Machine-learning estimates for real and hypothetical materials (not calculations).

When Hg2BaZrS4 (space group C2/c) (at 300 K) is calculated with ML-r²SCAN+rVV10, the wavenumber below which vibrational modes carry 50% of the heat current is 28 1/cm.
When Li2PdO2 (space group Immm) (at 300 kelvin) is calculated with ML-r2SCAN meta-GGA, the wavenumber below which vibrational modes carry 50% of the heat current is 90 1/cm.
When CoIn2BO6 (space group R3) (at 300 K) is calculated with ML-r²SCAN+U, the wavenumber below which vibrational modes carry 50% of the heat current is 68 1/cm.
We ran ML-r2SCAN meta-GGA on Sm4Si2O7Se3 (space group I41/amd) (at 300 kelvin) and found that its wavenumber below which vibrational modes carry 50% of the heat current is 46 1/cm.
When BaAcNbO5 (space group Cmcm) (at 300 kelvin) is calculated with ML-r2SCAN meta-GGA, the wavenumber below which vibrational modes carry 50% of the heat current is 72 1/cm.
When KNa3La4O8 (space group P21) (at 300 kelvin) is calculated with ML-r2SCAN meta-GGA, the wavenumber below which vibrational modes carry 50% of the heat current is 42 1/cm.
We ran ML-r2SCAN meta-GGA on Ba3TeO6 (space group R-3) (at 300 K) and found that its wavenumber below which vibrational modes carry 50% of the heat current is 39 1/cm.
We ran ML-r2SCAN meta-GGA on HoY2O4I (space group P4/mmm) (at 300 kelvin) and found that its wavenumber below which vibrational modes carry 50% of the heat current is 96 1/cm.
We ran ML-r2SCAN meta-GGA on LiTiCu3Si35 (space group Pnma) (at 300 kelvin) and found that its wavenumber below which vibrational modes carry 50% of the heat current is 65 1/cm.
We ran ML-r2SCAN meta-GGA on CuBe2GaTe4 (space group I-42m) (at 300 kelvin) and found that its wavenumber below which vibrational modes carry 50% of the heat current is 46 1/cm.
We ran ML-r²SCAN+rVV10 on Rb2HfTe3 (space group C2/c) (at 300 kelvin) and found that its wavenumber below which vibrational modes carry 50% of the heat current is 23 1/cm.
We ran ML-r2SCAN meta-GGA on ordered Mg0.8Zn0.2S (space group P3m1) (at 300 kelvin) and found that its wavenumber below which vibrational modes carry 50% of the heat current is 74 1/cm.
When beta-MgSO4 (at 300 kelvin) is calculated with ML-r2SCAN meta-GGA, the wavenumber below which vibrational modes carry 50% of the heat current is 83 1/cm.
When Mg2Sn2As3P (space group C2) (at 300 kelvin) is calculated with ML-r²SCAN+rVV10, the wavenumber below which vibrational modes carry 50% of the heat current is 37 1/cm.
We ran ML-r2SCAN meta-GGA on Y4MnCr2Co2S12 (space group Fd-3m) (at 300 kelvin) and found that its wavenumber below which vibrational modes carry 50% of the heat current is 46 1/cm.
We ran ML-r²SCAN+rVV10 on ordered Ba0.8Sr0.2S (space group Immm) (at 300 kelvin) and found that its wavenumber below which vibrational modes carry 50% of the heat current is 39 1/cm.
When GaAg3Ir2O6 (space group C2/m) (at 300 kelvin) is calculated with ML-r2SCAN meta-GGA, the wavenumber below which vibrational modes carry 50% of the heat current is 70 1/cm.
When Ba6ScCr(BO3)6 (space group R-3) (at 300 kelvin) is calculated with ML-r²SCAN+U, the wavenumber below which vibrational modes carry 50% of the heat current is 49 1/cm.
We ran ML-r²SCAN+U on BaCoMoO6 (space group P312) (at 300 kelvin) and found that its wavenumber below which vibrational modes carry 50% of the heat current is 60 1/cm.
When Ca2RhWO6 (space group P21/c) (at 300 kelvin) is calculated with ML-r2SCAN meta-GGA, the wavenumber below which vibrational modes carry 50% of the heat current is 70 1/cm.
When Y3Al3Te4S2 (space group P-1) (at 300 K) is calculated with ML-r²SCAN+rVV10, the wavenumber below which vibrational modes carry 50% of the heat current is 37 1/cm.
When Sr3Ca3Zr2Ti4Sn6O30 (space group P21) (at 300 kelvin) is calculated with ML-r2SCAN meta-GGA, the wavenumber below which vibrational modes carry 50% of the heat current is 59 1/cm.
We ran ML-r2SCAN meta-GGA on Ag2BeGeSe4 (space group I-4) (at 300 K) and found that its wavenumber below which vibrational modes carry 50% of the heat current is 31 1/cm.
When Sc2MoNbO6 (space group R3) (at 300 kelvin) is calculated with ML-r²SCAN+U, the wavenumber below which vibrational modes carry 50% of the heat current is 75 1/cm.